Learned estimates of DFT results for real and hypothetical materials (not calculations).

Ca5Ge2Sb2Te10 [R3m] was studied in ML-HSE, where its predicted energy gap equals 0.75 eV. TcInTl₂I₁₁F₂ [C2/m] was studied in ML-HSE, where its predicted energy gap equals 1.15 eV.